| formula | symmetry | case | theory | remark | result |
|---|---|---|---|---|---|
| PdGa₅ in contact with ZnO(101̄0) | - | - | ML-r2SCAN | - | interface energy 0.48 J/m² |
| film of Sr₃Sn₂O₇(100) on GaSb(100) | - | - | ML-r2SCAN+rVV10 with HSE06 band edges | - | valence offset (film less substrate) -3.70 eV |
| Sb4Se5S | R3m | Se and Sb on each other's sites, charge: 0 | ML-r2SCAN+rVV10 | - | energy to exchange two nearby atoms 1.80 eV |
| rhombohedral SrCaMg₂Ag₄ | R3̄m | (0001) surface plane | ML-PBEsol | - | work function 2.42 eV |
| Au(111) on CaMoO₄(112) | - | - | ML-r2SCAN+rVV10 with HSE06 band edges | - | electron barrier 1.39 eV |
| amorphous Hf₂₄Ge₄₈Se₂₈ | - | - | ML-r2SCAN+rVV10 | a learned potential made the glass | density 7.49 g/cm³ |
| amorphous Ga₂₅Si₃₁Se₄₄ | - | - | ML-r2SCAN+D3 | a learned potential made the glass | formation energy -0.34 eV/atom |
| orthorhombic Sr₉Ni₃O₁₄ | Pmmm | - | ML-r2SCAN | - | shear modulus 62 GPa |
| orthorhombic LaY₇Al₈O₂₄ | Amm2 | - | ML-r2SCAN | - | static permittivity 20.1 |
| orthorhombic Li₅Ti₇O₁₆ | Pnnm | - | ML-r2SCAN | - | electronic permittivity by r2SCAN 6.04 |
| tetragonal Li₄W₂OCl₁₀ | I4/mmm | - | ML-r2SCAN+U+rVV10 | - | mean electron mass 7.9 electron masses |
| rhombohedral SrMgCoRu | R3̄m | - | ML-r2SCAN | - | estimated band gap 0.00 eV |